melt-quenched amorphous Ge₂₇Sb₂₇Te₄₆ (at.%) was studied in ML-r2SCAN (remark: a learned potential made the glass), where its static k value equals 40.0.

Within ML-r2SCAN, melt-quenched amorphous In₇₉Sb₃Te₁₈ (at.%) (remark: a learned potential made the glass) is found to have a static k value of 28.0.

melt-quenched amorphous TiO₂–HfO₂–WO₃ (47 mol% TiO₂, 35 mol% HfO₂, 18 mol% WO₃) was studied in ML-r2SCAN (remark: a learned potential made the glass), where its static k value equals 20.4.

Within ML-r2SCAN, amorphous Ba46Te30La24 oxide (remark: a learned potential made the glass) is found to have a static k value of 15.1.

melt-quenched amorphous In₂O₃-WO₃ (molar ratio 62.6:37.4) was studied in ML-r2SCAN (remark: a learned potential made the glass), where its static k value equals 16.7.

melt-quenched amorphous Ta₂O₅–ZrO₂–TiO₂ (52.7 mol% Ta₂O₅, 35.1 mol% ZrO₂, 12.2 mol% TiO₂) was studied in ML-r2SCAN (remark: a learned potential made the glass), where its static k value equals 20.2.

melt-quenched amorphous La₂O₃–Ta₂O₅ (63 mol% La₂O₃, 37 mol% Ta₂O₅) was studied in ML-r2SCAN (remark: a learned potential made the glass), where its static k value equals 22.4.

amorphous Zr54Hf34Ti12 oxide was studied in ML-r2SCAN (remark: a learned potential made the glass), where its static k value equals 22.5.

Within ML-r2SCAN, amorphous Ge65In10S12Te13 (remark: a learned potential made the glass) is found to have a static k value of 26.8.

Within ML-r2SCAN, melt-quenched amorphous Al₀.₃₂Si₀.₂₅Zr₀.₂₄Mg₀.₁₉O₀.₆₆N₀.₆₆ (remark: a learned potential made the glass) is found to have a static k value of 13.5.

amorphous Si68Al27Ti5 oxide was studied in ML-r2SCAN (remark: a learned potential made the glass), where its static k value equals 4.87.

amorphous La51Ti35Ca14 oxide was studied in ML-r2SCAN (remark: a learned potential made the glass), where its static k value equals 22.3.

amorphous Sb11Se83S6 was studied in ML-r2SCAN (remark: a learned potential made the glass), where its static k value equals 11.4.

amorphous B44Si43Zr13 oxide was studied in ML-r2SCAN (remark: a learned potential made the glass), where its static k value equals 4.89.

melt-quenched amorphous TiO₂–Bi₂O₃–Nb₂O₅–SiO₂ (75.6 mol% TiO₂, 9.3 mol% Bi₂O₃, 7 mol% Nb₂O₅, 8.1 mol% SiO₂) was studied in ML-r2SCAN (remark: a learned potential made the glass), where its static k value equals 27.6.

Within ML-r2SCAN, melt-quenched amorphous Nb₁₅Si₂₄Se₆₁ (at.%) (remark: a learned potential made the glass) is found to have a static k value of 8.2.

Within ML-r2SCAN, melt-quenched amorphous In₄Ge₆₈As₂₈ (at.%) (remark: a learned potential made the glass) is found to have a static k value of 23.3.

Within ML-r2SCAN, amorphous Co74Al26 oxynitride with 10% N (remark: a learned potential made the glass) is found to have a static k value of 12.1.

Within ML-r2SCAN, melt-quenched amorphous MgO–BaO (61 mol% MgO, 39 mol% BaO) (remark: a learned potential made the glass) is found to have a static k value of 13.9.

melt-quenched amorphous SiO₂–GeO₂–Al₂O₃ (82.7 mol% SiO₂, 12.6 mol% GeO₂, 4.7 mol% Al₂O₃) was studied in ML-r2SCAN (remark: a learned potential made the glass), where its static k value equals 4.16.

Within ML-r2SCAN, melt-quenched amorphous Al₀.₅₁Si₀.₂₉Y₀.₂O₁.₃₇N₀.₁₉ (remark: a learned potential made the glass) is found to have a static k value of 9.5.

melt-quenched amorphous B₂₀H₃₄N₁₂Si₃₄ (density 2.413 g/cm³) was studied in ML-r2SCAN (remark: a learned potential made the glass), where its static k value equals 13.1.

Within ML-r2SCAN, amorphous Zr97In3 oxide (remark: a learned potential made the glass) is found to have a static k value of 24.0.

Within ML-r2SCAN, melt-quenched amorphous Al₂O₃–La₂O₃ (58 mol% Al₂O₃, 42 mol% La₂O₃) (remark: a learned potential made the glass) is found to have a static k value of 15.7.

amorphous Zr54Fe46 oxynitride with 27% N was studied in ML-r2SCAN (remark: a learned potential made the glass), where its static k value equals 23.1.

melt-quenched amorphous Ta₂O₅–ZrO₂ (68.1 mol% Ta₂O₅, 31.9 mol% ZrO₂) was studied in ML-r2SCAN (remark: a learned potential made the glass), where its static k value equals 19.7.

amorphous Sn81Se19 oxide was studied in ML-r2SCAN (remark: a learned potential made the glass), where its static k value equals 13.8.

Within ML-r2SCAN, melt-quenched amorphous Al₂O₃–La₂O₃–HfO₂ (36.1 mol% Al₂O₃, 31.9 mol% La₂O₃, 31.9 mol% HfO₂) (remark: a learned potential made the glass) is found to have a static k value of 17.1.

amorphous Sn68Mg32 oxide was studied in ML-r2SCAN (remark: a learned potential made the glass), where its static k value equals 13.6.

melt-quenched amorphous HfO₂–Sc₂O₃ (87 mol% HfO₂, 13 mol% Sc₂O₃) was studied in ML-r2SCAN (remark: a learned potential made the glass), where its static k value equals 19.6.

melt-quenched amorphous SnO₂–In₂O₃–Ga₂O₃–ZnO (61.6 mol% SnO₂, 14.5 mol% In₂O₃, 11.3 mol% Ga₂O₃, 12.6 mol% ZnO) was studied in ML-r2SCAN (remark: a learned potential made the glass), where its static k value equals 14.6.

melt-quenched amorphous SnO₂–MgO–WO₃ (54 mol% SnO₂, 35 mol% MgO, 11 mol% WO₃) was studied in ML-r2SCAN (remark: a learned potential made the glass), where its static k value equals 13.8.